Estimates, from a fitted model

For each compound: ML-estimated atomic volume Ω [Å³]; ML-estimated Debye θ [K]
ordered K₁.₅Li₀.₅O | 18.5, 321
BaSr₂SO₆ (#14) | 15.2, 350
La₂₁Fe₈Sb₇N₁₂ | 22, 249
Ag₉Cu₂Au | 16.2, 236
Al₂BaSe₄ (#62) | 28, 223
Sr3LiRu2O9 | 12.4, 402
GdMn₃ | 17.3, 293
H₈O₁₂Re₂Zn | 11.0, 272